A fitted model's guesses for possibly hypothetical materials:

With ML-r2SCAN meta-GGA, we obtain for orthorhombic HfRh$_6$Al$_5$ (space group Cmmm) a minimum Drude plasma frequency over polarization directions of 2.92 eV. Calculations on monoclinic Zr$_3$Nb$_2$Rh (space group Cm) with ML-r2SCAN meta-GGA yield a minimum Drude plasma frequency over polarization directions of 3.00 eV. With ML-r2SCAN meta-GGA, we obtain for tetragonal Sr$_2$Mg$_7$Sn (space group P$\bar{4}$m2) a minimum Drude plasma frequency over polarization directions of 3.35 eV. With ML-r2SCAN meta-GGA, we obtain for Ni4GaAl (space group C2/m) a minimum Drude plasma frequency over polarization directions of 5.06 eV. Calculations on monoclinic LaNiAl$_{11}$ (space group C2/m) with ML-r2SCAN meta-GGA yield a minimum Drude plasma frequency over polarization directions of 4.88 eV. Calculations on orthorhombic TaCo$_2$Rh (space group Pmm2) with ML-r2SCAN meta-GGA yield a minimum Drude plasma frequency over polarization directions of 3.07 eV. With ML-r2SCAN meta-GGA, we obtain for monoclinic Cs$_2$Co$_9$Se$_{11}$ (space group Cm) a minimum Drude plasma frequency over polarization directions of 0.32 eV. Calculations on tetragonal Si$_2$Pd$_4$Ga$_3$As (space group P$\bar{4}$m2) with ML-r2SCAN meta-GGA yield a minimum Drude plasma frequency over polarization directions of 3.63 eV. With ML-r2SCAN meta-GGA, we obtain for orthorhombic Pt$_6$Zn$_5$Mg (space group Immm) a minimum Drude plasma frequency over polarization directions of 6.31 eV. Calculations on rhombohedral Ba$_2$Ti$_{12}$Zn$_6$Cu$_{15}$ (space group R3m) with ML-r2SCAN meta-GGA yield a minimum Drude plasma frequency over polarization directions of 1.21 eV. Calculations on tetragonal Ni$_4$MgAl$_3$ (space group P4/mmm) with ML-r2SCAN meta-GGA yield a minimum Drude plasma frequency over polarization directions of 6.18 eV. With ML-r2SCAN meta-GGA, we obtain for Bi2CuMgBa (space group #119) a minimum Drude plasma frequency over polarization directions of 2.90 eV. Calculations on monoclinic Y$_4$Ir$_2$Ag$_3$ (space group C2/m) with ML-r2SCAN meta-GGA yield a minimum Drude plasma frequency over polarization directions of 3.01 eV. With ML-r2SCAN meta-GGA, we obtain for Ba2Fe4RuGa3 (space group P-4m2) a minimum Drude plasma frequency over polarization directions of 1.48 eV. With ML-r2SCAN+rVV10, we obtain for orthorhombic Hg$_3$Te$_2$S (space group Cmc2$_1$) a minimum Drude plasma frequency over polarization directions of 0.80 eV. With ML-r2SCAN meta-GGA, we obtain for BaPd2Sn (space group P63/mmc) a minimum Drude plasma frequency over polarization directions of 1.89 eV. Calculations on hexagonal ErZnMg (space group P6$_3$/mmc) with ML-r2SCAN meta-GGA yield a minimum Drude plasma frequency over polarization directions of 4.45 eV. Calculations on Ni4Sn2BiAs9 (space group Pmm2) with ML-r2SCAN meta-GGA yield a minimum Drude plasma frequency over polarization directions of 2.36 eV. Calculations on trigonal Sr$_2$Mn$_2$Al$_9$Rh$_3$ (space group P$\bar{3}$) with ML-r2SCAN meta-GGA yield a minimum Drude plasma frequency over polarization directions of 1.97 eV. With ML-r2SCAN meta-GGA, we obtain for tetragonal Zr$_3$Zn$_3$Ga$_4$Sn$_4$ (space group I$\bar{4}$) a minimum Drude plasma frequency over polarization directions of 3.06 eV. Calculations on monoclinic Y$_2$SnSi (space group P2$_1$/m) with ML-r2SCAN meta-GGA yield a minimum Drude plasma frequency over polarization directions of 1.91 eV. With ML-r2SCAN meta-GGA, we obtain for Ca3La3Si4Ge2Pt6 (space group R3m) a minimum Drude plasma frequency over polarization directions of 1.72 eV. Calculations on tetragonal Y$_5$Cu$_2$Sn (space group I4/mcm) with ML-r2SCAN meta-GGA yield a minimum Drude plasma frequency over polarization directions of 1.94 eV. With ML-r2SCAN meta-GGA, we obtain for rhombohedral NaLa$_2$SnAu$_4$ (space group R$\bar{3}$m) a minimum Drude plasma frequency over polarization directions of 3.28 eV.